Rough figures, taken from calculations and perturbed at random

monoclinic HfO2, C on O's site next to La on Hf's site by approximate HSE06 => binding energy (positive if they attract) (C_O(+3) + La_Hf(-1) → C_O–La_Hf(+2)) 1.36 eV